At the ML-r2SCAN+rVV10 level, amorphous Ge26.5Ta5.8O67.6 (remark: a learned potential made the glass) shows a Young's modulus (Y) of 54 GPa.